Estimates for ideal, clean interfaces

- tetragonal RuO2 (101)/orthorhombic AlInN2 (110) [wurtzite (10-10)]: surrogate r²SCAN+rVV10 (remark: this method failed a lab check: work of separation) work of separation per unit area 1.47 J/m²
- Fm-3m Pt(100) on Pnma SrNbO3(010): surrogate r²SCAN+rVV10 work of separation per unit area 3.23 J/m²
- hexagonal Dy (0001)/hexagonal CaAgP (0001): surrogate r²SCAN+rVV10 (remark: this method failed a lab check: work of separation) work of separation per unit area 1.89 J/m²
- cubic ZrRh3 (110)/cubic Th (110): surrogate r²SCAN+rVV10 work of separation per unit area 4.96 J/m²
- hexagonal NbN (10-12)/tetragonal SnO2 (101): surrogate r²SCAN+rVV10 (remark: this method failed a lab check: work of separation) work of separation per unit area 4.78 J/m²
- hexagonal Be (0001)/tetragonal SrO2 (001): surrogate r²SCAN+rVV10 (remark: this method failed a lab check: work of separation) work of separation per unit area 1.81 J/m²
- cubic YPt3 (110)/cubic PaN (100): surrogate r²SCAN+rVV10 work of separation per unit area 4.1 J/m²
- orthorhombic Co2Si (100)/orthorhombic ZrSi2 (010): surrogate r²SCAN+rVV10 work of separation per unit area 5.83 J/m²